Surrogate-model predictions.

Task: estimate the ML-r2SCAN with HSE06 band edges result for a Mo atom occupying an As lattice site (Mo_As) in RuVAs (No. 216) (remark: further charges may be stable).
Answer: (0/+) CTL above the VBM 0.7 eV

Q: What does ML-r2SCAN with HSE06 band edges give for interstitial O in Li2LuIO6 (R3) (remark: further charges may be stable)?
A: The (0/+) CTL above the VBM is 1.5 eV.

Q: What does ML-DD-RSH-CAM give for antisite vanadium on the Lu sublattice in VLuO4 (No. 15) (remark: further charges may be stable)?
A: The (0/+) CTL above the VBM is 2.1 eV.

Q: What does ML-DD-RSH-CAM give for a vacant N site (VN) in CdSiN2 (No. 122) (remark: further charges may be stable)?
A: The (0/+) CTL above the VBM is 3.3 eV.